| compound | symmetry | case | functional | remark | result |
|---|---|---|---|---|---|
| TlAsO3 | P63mc | As on O's site | ML-HSE06 | further charges may be stable | (0/−1) defect level above the top of the valence band 2.29 eV |
| AgCuTiSe3 | P21/m | - | ML-HSEsol | - | estimated VBM–CBM gap 0.74 eV |